Learned estimates of DFT results for real and hypothetical materials (not simulated directly)

When the (1 0 0) surface of MnFeGa [Pnma] is calculated with ML-r2SCAN, the surface energy per unit area is 1.66 J m⁻².
We ran ML-r2SCAN+rVV10 with HSE06 band edges on Fm-3m Al(111) on I-42d CuGaS2(110) (remark: this method failed a lab check) and found that its electron injection barrier is 0.95 eV.